Output of a DFT surrogate for materials that may not exist

When the (0 0 1) surface plane of Ti9AlSi15Sn2 (Pm) is calculated with ML-r2SCAN, the work function is 4.5 eV.
When the (0 1 0) surface plane of SnSc3Ca2S6 (Pca21) is calculated with ML-r2SCAN, the work function is 3.5 eV.